At the ML-r2SCAN+rVV10 level, CaLaCuTeSe2 (Cmcm) (remark: without LO-TO splitting) shows a top optical phonon of 198 cm-1.